Within ML-r2SCAN+rVV10 shifted to the HSE06 gap, rhombohedral Cs4SrH6 [R-3c, #167] is found to have a predicted absorption edge offset above Eg of 0.053 eV.
BaBeIn2Ir2O12 [P21] was studied in ML-r2SCAN shifted to the HSE06 gap, where its predicted absorption edge offset above Eg equals 0.031 eV.
orthorhombic BaInAlTe4 [I222, #23] was studied in ML-r2SCAN+rVV10 shifted to the HSE06 gap, where its predicted absorption edge offset above Eg equals 0.842 eV.
Within ML-r2SCAN+U shifted to the HSE06 gap, CsF2UO5 [C2] is found to have a predicted absorption edge offset above Eg of 0.211 eV.
monoclinic Cd2SnI6 [C2/m, #12] was studied in ML-r2SCAN+rVV10 shifted to the HSE06 gap, where its predicted absorption edge offset above Eg equals 0.438 eV.
LaHfSbO5 [P2] was studied in ML-r2SCAN+rVV10 shifted to the HSE06 gap, where its predicted absorption edge offset above Eg equals 0.323 eV.
Within ML-r2SCAN+U shifted to the HSE06 gap, triclinic SrLaPdSnO6 [P1, #1] is found to have a predicted absorption edge offset above Eg of 0.199 eV.
rhombohedral Y2BiGaO6 [R-3m, #166] was studied in ML-r2SCAN shifted to the HSE06 gap, where its predicted absorption edge offset above Eg equals 0.484 eV.